All results below come from a machine-learned surrogate that estimates what the named method would give; none is a calculation or measurement. Some random noise has been added.

At the estimated hybrid DFT (HSE06) level, the pair binding energy (energy cost of separating the pair) for neutral pair from neutral constituents for Ge on Sr's site next to interstitial Hf in tetragonal SrTiO3 (I4/mcm) is about 3.3 eV.
With estimated hybrid DFT (HSE06), the binding energy (positive if they attract) (between neutral defects) for Fe_i-C_O in α-quartz germanium(IV) oxide (P3_121) is about 4.45 eV.
The table lists the estimated hybrid DFT (HSE06) binding energy (positive if they attract) (between neutral defects) for the Ti-F pair (Ti<sub>In</sub>–F<sub>P</sub>) in ZB indium phosphide as 0.16 eV.
With exchange and correlation described by estimated hybrid DFT (HSE06), the binding energy (positive if they attract) (between neutral defects) for arsenic substituting for titanium paired with niobium substituting for titanium (AsTi–NbTi) in anatase TiO2 is about 0.4 eV.
The estimated hybrid DFT (HSE06) prediction for the association energy (positive = bound) for neutral pair from neutral constituents of Zn on Si's site next to interstitial Na in Si2N2O (Cmc21) is about 6.0 eV.
With the estimated hybrid DFT (HSE06) functional, the binding energy for Sc on the Te sublattice adjacent to an empty Te lattice site in monolayer MoTe$_2$ (remark: all defects neutral) works out to 0.7 eV.
For a bismuth-on-oxygen substitution paired with an indium-on-titanium substitution in rutile (TiO2), we find the estimated hybrid DFT (HSE06) binding energy (positive if they attract) (between neutral defects) to be 2.6 eV.
